Estimates, from a fitted model

# ML-estimated electron affinity χ [eV]
fluorine | 4.35
RbNdZnS3 | 1.62
Nb2Rb2P2Se11 | 3.87
CsIn | 1.35
CsSb0.05Au0.95 | 1.63